Predictions of a model fitted to DFT for possibly hypothetical materials (not calculations):

- single-layer MoTe2/NbS2 interface: ML-r2SCAN+rVV10 with HSE06 band edges (remark: this method failed a lab check) electron barrier 1.41 eV
- single-layer MoS2/Ga(010) interface: ML-r2SCAN+rVV10 with HSE06 band edges (remark: this method failed a lab check) electron barrier 0.53 eV
- monolayer ZrS3 on Ti2CCl2: ML-r2SCAN+rVV10 with HSE06 band edges (remark: this method failed a lab check) electron barrier 0.23 eV
- single-layer InSe/RhTe2 interface: ML-r2SCAN+rVV10 with HSE06 band edges (remark: this method failed a lab check) electron barrier 0.86 eV
- single-layer PtS2/HfN(100) interface: ML-r2SCAN+rVV10 with HSE06 band edges (remark: this method failed a lab check) electron barrier 1.04 eV
- single-layer SnS2/Au(110) interface: ML-r2SCAN+rVV10 with HSE06 band edges (remark: this method failed a lab check) electron barrier 0.16 eV
- single-layer MoTe2/Mo(100) interface: ML-r2SCAN+rVV10 with HSE06 band edges (remark: this method failed a lab check) electron barrier 0.68 eV
- single-layer PbI2/Pt(100) interface: ML-r2SCAN+rVV10 with HSE06 band edges (remark: this method failed a lab check) electron barrier 0.93 eV
- monolayer ZrS3 on Rh(111): ML-r2SCAN+rVV10 with HSE06 band edges (remark: this method failed a lab check) electron barrier 0.34 eV
- single-layer Bi2Se3/Td-WTe2 interface: ML-r2SCAN+rVV10 with HSE06 band edges (remark: this method failed a lab check) electron barrier -0.51 eV
- single-layer GaS/Ta(110) interface: ML-r2SCAN+rVV10 with HSE06 band edges (remark: this method failed a lab check) electron barrier 1.61 eV
- monolayer GeSe on Pt3Sn(111): ML-r2SCAN+rVV10 with HSE06 band edges (remark: this method failed a lab check) electron barrier 1.09 eV
- monolayer ZrS2 on TaN(110): ML-r2SCAN+rVV10 with HSE06 band edges (remark: this method failed a lab check) electron barrier 0.40 eV
- single-layer HfS2/Co(0001) interface: ML-r2SCAN+rVV10 with HSE06 band edges (remark: this method failed a lab check) electron barrier 0.30 eV
- single-layer ZrSe2/HfTe2 interface: ML-r2SCAN+rVV10 with HSE06 band edges (remark: this method failed a lab check) electron barrier 0.23 eV
- single-layer ZrSe2/Fe(110) interface: ML-r2SCAN+rVV10 with HSE06 band edges (remark: this method failed a lab check) electron barrier 0.31 eV